Neural-network predictions for real and hypothetical materials (not calculations)

Calculations on tetragonal AlGa₂Mg₂ (P4/mbm) with ML-DFT (r2SCAN) yield a plasma frequency of 7.38 eV.
Calculations on trigonal titanium diboride (P3̄m1) with ML-DFT (r2SCAN) yield a plasma frequency of 3.84 eV.
Calculations on ThMn2C2 (I4/mmm) with ML-DFT (r2SCAN) yield a plasma frequency of 3.46 eV.
With ML-DFT (r2SCAN), we obtain for hexagonal lanthanum aluminum germanide (P6₃/mmc) a plasma frequency of 2.55 eV.
With ML-DFT (r2SCAN), we obtain for orthorhombic CdPd₃La₂ (Pnma) a plasma frequency of 2.60 eV.
Calculations on trigonal ordered Zr₀.₅Ti₁.₅C (P3̄m1) with ML-DFT (r2SCAN) yield a plasma frequency of 2.72 eV.
With ML-DFT (r2SCAN), we obtain for triclinic Cu₅Ga₁₂Zn₁₀La₈ (P1) a plasma frequency of 2.79 eV.
Calculations on monoclinic ThPo₂Cl₂ (C2/m) with ML-r2SCAN+rVV10 yield a plasma frequency of 3.63 eV.